Estimated by a model fitted to DFT

WSe2 (0001) grown on InF3 (01-12) by ML-predicted r²SCAN+rVV10 -> interface separation energy 0.3 J m⁻²
CdF2 (110) grown on LaGaO3 (100) by ML-predicted r²SCAN+rVV10 -> interface separation energy 1.7 J m⁻²
ZrAl3 (001) grown on NiGe (011) by ML-predicted r²SCAN+rVV10 -> interface separation energy 2.5 J m⁻²
Hf(0001) on MoC(10−10) (tungsten carbide structure) by ML-predicted r²SCAN+rVV10 (remark: this method has passed no lab check, and failed one on pairs that react) -> work of interfacial separation per unit area 5.8 J m⁻²
TaSe3 (001) grown on K2O (110) by ML-predicted r²SCAN+rVV10 (remark: this method failed a lab check: work of separation) -> interface separation energy 0.8 J m⁻²
P4/nmm InBi(001) on P4/nmm Ba2OTe(001) by ML-predicted r²SCAN+rVV10 (remark: this method failed a lab check: work of separation) -> interface separation energy 0.4 J m⁻²
Hf3Te2 (001) grown on triclinic HfZrO4 (101) [baddeleyite (-101)] by ML-predicted r²SCAN+rVV10 (remark: this method failed a lab check: work of separation) -> interface separation energy 0.4 J m⁻²
Cmcm Pd3S(001) on R-3c InF3(10-14) by ML-predicted r²SCAN+rVV10 (remark: this method failed a lab check: work of separation) -> interface separation energy 1.1 J m⁻²
PtIn2 (110) grown on CuAlSe2 (110) by ML-predicted r²SCAN+rVV10 (remark: this method failed a lab check: work of separation) -> interface separation energy 0.9 J m⁻²
Pnnm NiSb2(010) on I4/mmm TiAl3(112) by ML-predicted r²SCAN+rVV10 -> interface separation energy 1.7 J m⁻²
MnBi (10-10) grown on Mg (10-11) by ML-predicted r²SCAN+rVV10 -> interface separation energy 1.2 J m⁻²
tetragonal HfO2 (100) grown on Se (10-10) by ML-predicted r²SCAN+rVV10 -> interface separation energy 0.4 J m⁻²